Estimated by a model fitted to DFT

formula	functional	remark	result
Sr$_{3}$Sn$_{2}$O$_{7}$ (100) covered by ZnSnAs$_{2}$ (100)	ML-predicted r2SCAN+rVV10	-	work of separation per unit area 0.92 J/m2
K (110) on YAlO$_{3}$ (010)	ML-predicted r2SCAN+rVV10	this method failed a lab check: a work of adhesion's change between two substrates	interface separation energy 1.48 J/m2
P4/nmm InBi(102) on Fm-3m Al(100)	ML-predicted r2SCAN+rVV10	-	work of separation per unit area 0.8 J/m2
GaAs (111)B covered by Pt$_{2}$B (0001)	ML-predicted r2SCAN+rVV10	this method failed a lab check: work of separation	work of separation per unit area 2.57 J/m2